Throughout this document, values are a machine-learned model's estimates of what the named functional would produce, not calculations or measurements. Some random noise has been added.

The entry for an extra Au atom between lattice sites where amorphous Tm0.9Zn0.1O1.45 meets Ge(001) (remark: an idealized interface; a learned potential made the glass) records the ML-r2SCAN dopant segregation energy as -2.8 eV.
With exchange and correlation described by ML-r2SCAN+rVV10, the work of separation after relaxation for Al-ended 211 MAX-type Ti2AlC(0001) coated with Sr(111), with 5.7e14 F atoms per square centimetre at the boundary (remark: this method has passed no lab check, and failed one on pairs that react) is 1.3 J/m².
We consider the Co_i defect at the boundary between Si(001) and a film of PdGe (remark: an idealized interface), for which the ML-r2SCAN best-site segregation energy is -1.5 eV.
The ML-r2SCAN value of the interface segregation energy (lowest-energy interface site minus semiconductor bulk site) for a single Sn atom replacing Si placed at the Mg (hcp)-on-Si(001) interface (remark: an idealized interface) is -0.8 eV.
The ML-HSE06 result for the binding energy (separated minus paired, all defects neutral) of F substituting for Se and an added vanadium atom on top of the layer side by side in monolayer MoSe2 is about 2.7 eV.
The ML-HSE06 prediction for the binding energy (neutral pair relative to its separate neutral parts, positive if bound) of the nearest-neighbour pair of a single Zr interstitial and Sc at a site normally held by Si in SiGe, ordered as zinc blende (the real alloy is random) is about 2.1 eV.
For Cl at a site normally held by P directly beside an extra O atom between lattice sites in GaP, we find the ML-HSE06 binding energy (energy released when two neutral defects form a neutral pair) to be 1.3 eV.
For the separation energy per unit area (after relaxation, impurity kept on the side that minimizes the energy) of the Ta(110)/M′-fergusonite-type YTaO4(010) interface with an amount of S equivalent to 0.14 ML (remark: this method failed a lab check: a work of adhesion's change between two substrates), ML-r2SCAN+rVV10 yields 1.49 J/m².
The ML-HSE06 value of the overall binding energy for the Ga2TeV complex in silicon (remark: all defects neutral) is 5.8 eV.
In this work, the neutral complex binding energy for a defect pair in SiGe, ordered as zinc blende (the real alloy is random) with substitutional vanadium on the Ge site next to an interstitial Fe atom at the ML-HSE06 level is 1.5 eV.
Next is S substituting for Si sitting between the HfGe film and the Si(111) surface (remark: an idealized interface), where ML-r2SCAN puts the interface segregation energy (lowest-energy interface site minus semiconductor bulk site) at -2.1 eV.
For a system consisting of a vacant site bordered by three Al in substitutional positions in Ge (Fd-3m) after capturing an extra Pd atom between lattice sites (remark: all defects neutral), the ML-HSE06 interstitial-to-cluster binding energy is 3.19 eV.
According to ML-r2SCAN, the dopant segregation energy (positive if the dopant prefers the semiconductor interior to every interface site) for one Nb atom in an interstitial position at the SiGe(001) face beneath a layer of amorphous Al0.6Hf0.4O1.7 (remark: an idealized interface; a learned potential made the glass) equals -0.19 eV.
Checked the ML-r2SCAN segregation energy (dopant energy at the best interface site minus that inside the semiconductor) for one Ni atom in an interstitial position in the interfacial region of TiSi/SiGe(110) (remark: an idealized interface) and got -2.0 eV.
Going by ML-r2SCAN, the bulk-to-interface transfer energy (dopant energy at the best interface site minus that in the semiconductor) for a single Al interstitial in the interfacial region of Gd3Si5/Ge(001) (remark: an idealized interface) should be -3.1 eV.
System: the W_i defect attached to a cluster of one Bi substituted next to a vacancy in Ge (remark: all defects neutral); functional: ML-HSE06; incremental interstitial binding energy: 2.97 eV.
Result for the interface between Pt3Sn(111) and rock salt-type TiC(001) containing Cl at 2.1 atoms per nm² (remark: this method has passed no lab check, and failed one on pairs that react), ML-r2SCAN+rVV10 level, film-substrate work of separation (including relaxation, with the impurity remaining on the surface where it is more stable): 1.13 J/m².
